None of the values below was calculated or measured; each is a machine-learned estimate of what the named method would yield. Some random noise has been added.

Within the surrogate HSE06 approximation, the interstitial trapping energy for germanium containing an extra Li atom between lattice sites attached to a vacancy with three Be on neighbouring lattice sites (remark: all defects neutral) takes the value 1.9 eV.
For the centre in Ge (Fd-3m) resulting from the capture of the Au_i defect by a vacancy (remark: all defects neutral), the defect-pair binding energy at the surrogate HSE06 level of theory is 3.19 eV.
For the pair binding energy (energy of the isolated neutral defects minus that of the neutral pair) for a substitutional Cr atom and a substitutional O atom on neighbouring sites in germanium, the surrogate HSE06 value is 2.2 eV.
At the surrogate HSE06 level, the pairwise binding energy for interstitial Zn and a single Mo interstitial on neighbouring sites in Si (remark: all defects neutral) is about 1.06 eV.
For one O atom in an interstitial position at an interface site in the Fe/Ge(110) stack (remark: an idealized interface), we find the surrogate r2SCAN interface segregation energy to be -0.7 eV.
We consider the B-on-Si substitution directly beside B on the Si sublattice in SiGe (F-43m), for which the surrogate HSE06 defect binding energy (pair and separate parts all uncharged, positive means bound) is 0.11 eV.
For the Al_i defect attached to a dopant-vacancy complex of composition GaV in germanium (remark: all defects neutral), surrogate HSE06 gives the interstitial trapping energy as 5.2 eV.
As for the TiSi2 (C54)/SiGe(110) heterointerface hosting one N atom in place of a host Si atom (remark: an idealized interface), the segregation energy with surrogate r2SCAN comes out at -3.9 eV.
The surrogate HSE06 data give the pair dissociation energy (energy needed to split the neutral pair into isolated neutral defects) for a defect pair in SiGe, ordered as zinc blende (the real alloy is random) with a single Co interstitial next to substitutional Ta on the Ge site as about 1.4 eV.
Here the dopant segregation energy for Sn substituting for Si at the interface of NiGe on SiGe(001) (remark: an idealized interface) is given by surrogate r2SCAN as about -0.6 eV.
Surrogate r2SCAN | NiGe on Si(111) with substitutional N on the Si site at the interface (remark: an idealized interface) | solute segregation energy (energy with the dopant at its preferred interface site less that with it in the semiconductor) | -1.77 eV
For a system consisting of one Be atom in place of a host Si atom at the buried interface of Zr5Ge3-covered Si(001) (remark: an idealized interface), the surrogate r2SCAN segregation energy (final minus initial energy as the dopant leaves the semiconductor interior for the best interface site) is -1.9 eV.
Surrogate r2SCAN+rVV10 puts the relaxed adhesion energy (work per area to split the interface, minimized over which surface keeps the impurity) for the Ag(111)/C-ended WC(0001) (tungsten carbide structure) interface with 7.8 C atoms per square nanometre (remark: this method has passed no lab check, and failed one on pairs that react) at about 0.5 J/m2.
